Predictions of a model fitted to DFT for real and hypothetical materials (not first-principles results):

ML-DFT-r2SCAN predicts that a neutral Mn vacancy in MnFe6Ge6 in P6/mmm (Mn-rich) has a variation of the total magnetic moment of -4.4 Bohr magnetons.

ML-DFT-r2SCAN gives a neutral Al vacancy in ordered In1.5Al0.5O3 in P-1 (Al-rich) a variation of the total magnetic moment of 1.5 Bohr magnetons.

ML-DFT-r2SCAN gives a neutral Pt vacancy in PtCo3 in R-3m (Pt-rich) a variation of the total magnetic moment of 0.5 Bohr magnetons.

ML-DFT-r2SCAN gives a neutral S vacancy in BaGd2S4 in Pnma (S-rich) a variation of the total magnetic moment of 0.0 Bohr magnetons.

ML-DFT-r2SCAN gives a neutral P vacancy in Y2PtP3 in P6/mmm (P-rich) a variation of the total magnetic moment of 0.0 Bohr magnetons.

ML-DFT-r2SCAN predicts that a neutral S vacancy in Mg2CdHgS4 in I-42m (S-rich) has a variation of the total magnetic moment of 0.0 Bohr magnetons.

ML-DFT-r2SCAN gives a neutral P vacancy in RbAs(PO4)2 in R-3 (P-rich) a variation of the total magnetic moment of 1.0 Bohr magnetons.

ML-DFT-r2SCAN predicts that a neutral Pt vacancy in LaPt2Sn in R-3m (Pt-rich) has a variation of the total magnetic moment of 0.0 Bohr magnetons.

ML-DFT-r2SCAN gives a neutral Hf vacancy in Ta5Hf3N8 in R-3m (Hf-rich) a variation of the total magnetic moment of 0.0 Bohr magnetons.

ML-DFT-r2SCAN predicts that a neutral O vacancy in Sr6HfO8 in Fm-3m (O-rich) has a variation of the total magnetic moment of 0.0 Bohr magnetons.

ML-DFT-r2SCAN gives a neutral H vacancy in YbB12H12 in P31c (H-rich) a variation of the total magnetic moment of 0.9 Bohr magnetons.

ML-DFT-r2SCAN gives a neutral O vacancy in Sc4Hf3O12 in R-3 (O-rich) a variation of the total magnetic moment of 0.0 Bohr magnetons.

ML-DFT-r2SCAN predicts that a neutral B vacancy in Sr2BN2Cl in Pnma (B-rich) has a variation of the total magnetic moment of 1.1 Bohr magnetons.

ML-DFT-r2SCAN predicts that a neutral O vacancy in Ta3In3GaPO16 in P2/c (O-rich) has a variation of the total magnetic moment of 0.0 Bohr magnetons.

ML-DFT-r2SCAN gives a neutral Mg vacancy in MgW2O7 in P2_1/c (Mg-rich) a variation of the total magnetic moment of 0.0 Bohr magnetons.

ML-DFT-r2SCAN predicts that a neutral Ru vacancy in AlRuSn3 in Pm-3n (Ru-rich) has a variation of the total magnetic moment of 0.0 Bohr magnetons.